Estimates for ideal, clean interfaces

Ta(110) in contact with WO₃(010); ML-estimated r2SCAN+rVV10 (remark: this method failed a lab check: a work of adhesion's change between two substrates); work of interfacial separation per unit area: 2.9 J/m^2
R3m NiS(11-20) on Fm-3m Pb(100); ML-estimated r2SCAN+rVV10; interface separation energy: 1.03 J/m^2
NbAs₂(201̄) grown on ZrB₂(0001); ML-estimated r2SCAN+rVV10; interface separation energy: 3.84 J/m^2
Pt₂Ge(112̄1) grown on ScGe(001); ML-estimated r2SCAN+rVV10; interface separation energy: 3.15 J/m^2
R-3m PtCoO2(0001) on Fm-3m AgBr(100); ML-estimated r2SCAN+rVV10 (remark: this method failed a lab check: work of separation); interface separation energy: 2.24 J/m^2
TiSi₂(010) [Cmcm] grown on Ta₃Al₂C(100); ML-estimated r2SCAN+rVV10; interface separation energy: 3.96 J/m^2
V₅Si₃(101) grown on Si₂N₂O(110); ML-estimated r2SCAN+rVV10 (remark: this method failed a lab check: work of separation); interface separation energy: 2.74 J/m^2
SrSn₂As₂(0001) grown on WN(0001); ML-estimated r2SCAN+rVV10; interface separation energy: 1.83 J/m^2
Hf₅Si₃(0001) grown on PtIn₂(111); ML-estimated r2SCAN+rVV10; interface separation energy: 3.45 J/m^2
VP(101̄0) grown on BP(100); ML-estimated r2SCAN+rVV10 (remark: this method failed a lab check: work of separation); interface separation energy: 3.2 J/m^2
Nb₆C₅(111̄) grown on BaGeO₃(001); ML-estimated r2SCAN+rVV10 (remark: this method failed a lab check: work of separation); interface separation energy: 1.31 J/m^2
V₃Sn(100) grown on BaS(100); ML-estimated r2SCAN+rVV10 (remark: this method failed a lab check: work of separation); interface separation energy: 0.94 J/m^2
Pnnm PtGe2(010) on P42/mnm IrO2(110); ML-estimated r2SCAN+rVV10; interface separation energy: 1.85 J/m^2
Zr₃Ge(100) grown on Li(100); ML-estimated r2SCAN+rVV10; interface separation energy: 1.82 J/m^2
ScPt₃(100) grown on AgBr(100); ML-estimated r2SCAN+rVV10 (remark: this method failed a lab check: work of separation); interface separation energy: 1.56 J/m^2
KAuO₂(010) grown on CoCr₂O₄(100); ML-estimated r2SCAN+rVV10; interface separation energy: 1.01 J/m^2
Zn(0001) in contact with CoSi(001); ML-estimated r2SCAN+rVV10 (remark: this method has passed no lab check, and failed one on pairs that react); work of interfacial separation per unit area: 2.1 J/m^2
Rh(111) grown on Pt₃Ge₂(100); ML-estimated r2SCAN+rVV10; interface separation energy: 3.55 J/m^2
Imm2 Cu2SnTe3(101) on P63/mmc Co(0001); ML-estimated r2SCAN+rVV10; interface separation energy: 1.74 J/m^2
Pt3Sn(111) on Sn-ended Zr2SnC(0001) (211 MAX structure); ML-estimated r2SCAN+rVV10 (remark: this method has passed no lab check, and failed one on pairs that react); work of interfacial separation per unit area: 2.75 J/m^2
TaB₂(0001) grown on Sc₅Si₃(0001); ML-estimated r2SCAN+rVV10; interface separation energy: 4.23 J/m^2
TaNi₃(010) grown on Mg₂PN₃(100); ML-estimated r2SCAN+rVV10 (remark: this method failed a lab check: work of separation); interface separation energy: 2.31 J/m^2
DyH₂(110) grown on Rh(100); ML-estimated r2SCAN+rVV10; interface separation energy: 3.12 J/m^2
Imm2 SrSi6N8(010) on P63/mmc MnTe(10-12); ML-estimated r2SCAN+rVV10; interface separation energy: 1.17 J/m^2